{"compound": "C14H8O4Sn6", "space_group": "F-43m", "method": "ML-r2SCAN+rVV10 shifted to the HSE06 gap", "refractive index at 589 nm": 2.31}